Estimates, from a fitted model

For each compound: ML-estimated fundamental gap [electron volts]; ML-estimated thermal conductivity [W/(m K)]; ML-estimated Debye temperature [K]
SbMoH₉O = 3.47 2.31 220
Zr₀.₀₃Mn₀.₉₇Te₉ = 0.71 1.01 150
K₂Mn₃Se₄ = 2.31 1.68 190
NaHoBi₂O₆ = 2.15 1.43 330
Dy₃Co₅O₁₂ = 1.62 6.1 500
In₂NaCaCl₆ = 3.75 0.64 180
Bi₀.₄₆Sb₁.₅₄Se₂.₅S₀.₅ = 1.00 0.62 180
cubic Er₂BeSe₄ (Fd3̄m) = 2.09 1.90 230